Values estimated by a neural network for possibly hypothetical materials (not first-principles results).

When K8Rb3NaMn4H24 [C2, No. 5] is calculated with ML-r²SCAN, the hole eff. mass is 15.8 mₑ.